Estimates for ideal, clean interfaces

We ran ML-predicted r2SCAN+rVV10 on Ir(001) deposited on HfO2(111) (baddeleyite type) (remark: this method failed a lab check: a work of adhesion's change between two substrates) and found that its work of separation is 1.55 J/m².

We ran ML-predicted r2SCAN+rVV10 on InAs(110) grown on CuCrO2(01-12) and found that its work of separation is 1.02 J/m².

When P4/nmm ZrSiS(001) on I4/mcm Mo5Si3(100) is calculated with ML-predicted r2SCAN+rVV10, the work of separation is 2.08 J/m².

When Cs2PbCl6(100) grown on Cd2GeAs4(001) is calculated with ML-predicted r2SCAN+rVV10, the work of separation is 0.32 J/m².

We ran ML-predicted r2SCAN+rVV10 on CdSnP2(100) grown on MgO(100) and found that its work of separation is 0.29 J/m².

We ran ML-predicted r2SCAN+rVV10 on IrGe(001) grown on RbI(100) (remark: this method failed a lab check: work of separation) and found that its work of separation is 0.43 J/m².

When Fd-3m LaPt2(110) on Im-3m K(110) is calculated with ML-predicted r2SCAN+rVV10, the work of separation is 0.87 J/m².

We ran ML-predicted r2SCAN+rVV10 on CuAlSe2(110) grown on NaTmS2(0001) and found that its work of separation is 0.29 J/m².

When cubic La2O3(110) grown on YScO3(001) is calculated with ML-predicted r2SCAN+rVV10, the work of separation is 1.69 J/m².

We ran ML-predicted r2SCAN+rVV10 on NbGa3(001) grown on NiSi(011) and found that its work of separation is 2.95 J/m².

We ran ML-predicted r2SCAN+rVV10 on R-3m RbNdS2(0001) on F-43m AlAs(111)A and found that its work of separation is 0.31 J/m².

When V6C5(0001) grown on P(010) is calculated with ML-predicted r2SCAN+rVV10 (remark: this method failed a lab check: work of separation), the work of separation is 1.85 J/m².

We ran ML-predicted r2SCAN+rVV10 on Zr5Si3(10-10) grown on LaN(100) (remark: this method failed a lab check: work of separation) and found that its work of separation is 2.51 J/m².

When Fm-3m TaC(100) on Pm-3m YZn(100) is calculated with ML-predicted r2SCAN+rVV10, the work of separation is 2.67 J/m².

When Pm-3m CsPbF3(110) on Fm-3m CaF2(110) is calculated with ML-predicted r2SCAN+rVV10, the work of separation is 0.66 J/m².

When BaNbO3(100) grown on Ti3AlN(100) is calculated with ML-predicted r2SCAN+rVV10, the work of separation is 3.77 J/m².

We ran ML-predicted r2SCAN+rVV10 on Sr2Ru3O10(10-1) grown on NaCl(110) (remark: this method failed a lab check: work of separation) and found that its work of separation is 0.7 J/m².

We ran ML-predicted r2SCAN+rVV10 on LaH2(111) grown on KCuO2(010) (remark: this method failed a lab check: work of separation) and found that its work of separation is 2.11 J/m².

When R-3m LiRhO2(10-14) on Cmcm BaPdS2(110) is calculated with ML-predicted r2SCAN+rVV10, the work of separation is 1.15 J/m².

We ran ML-predicted r2SCAN+rVV10 on CrO2(101) grown on HfW2(100) and found that its work of separation is 4.33 J/m².

When Ta3Al2C(100) grown on TaB(010) is calculated with ML-predicted r2SCAN+rVV10, the work of separation is 5.98 J/m².

When Mo3Si(100) grown on ScSe(100) is calculated with ML-predicted r2SCAN+rVV10, the work of separation is 2 J/m².

When Cu2SnTe3(101) grown on AcH2(111) is calculated with ML-predicted r2SCAN+rVV10, the work of separation is 1.4 J/m².

When Ta2Se(001) grown on SrO(100) is calculated with ML-predicted r2SCAN+rVV10 (remark: this method failed a lab check: work of separation), the work of separation is 0.44 J/m².

We ran ML-predicted r2SCAN+rVV10 on AlSb(110) grown on KErTe2(10-14) and found that its work of separation is 0.56 J/m².

We ran ML-predicted r2SCAN+rVV10 on AlNbO4(001) grown on ScAl3N4(010) [wurtzite (11-20)] and found that its work of separation is 1.29 J/m².

When TmMg(100) grown on ScSe(100) is calculated with ML-predicted r2SCAN+rVV10, the work of separation is 1.87 J/m².

We ran ML-predicted r2SCAN+rVV10 on cubic CuI(110) grown on TiO2(110) (P42/mnm) and found that its work of separation is 0.26 J/m².

We ran ML-predicted r2SCAN+rVV10 on Fm-3m LuS(100) on Fm-3m LiI(110) (remark: this method failed a lab check: work of separation) and found that its work of separation is 0.35 J/m².

When TbZn(110) grown on Co2FeSi(110) is calculated with ML-predicted r2SCAN+rVV10, the work of separation is 3.07 J/m².

When TiGa3(001) grown on GeSe(100) is calculated with ML-predicted r2SCAN+rVV10 (remark: this method failed a lab check: work of separation), the work of separation is 1.23 J/m².

We ran ML-predicted r2SCAN+rVV10 on AlPO4(10-10) grown on orthorhombic BiVO4(010) and found that its work of separation is 0.91 J/m².